* monoclinic Ni4Ti2O9 [#9]: ML-r2SCAN+U estimated energy band gap 0.54 eV
* tetragonal Zn2V2O3 [#123]: ML-DFT-r2SCAN estimated energy band gap 0.00 eV
* Y3MgIn4Te8 [R-3m]: ML-DFT-r2SCAN estimated energy band gap 0.00 eV
* hexagonal ZrPdPb [#189]: ML-BEEF-vdW estimated energy band gap 0.00 eV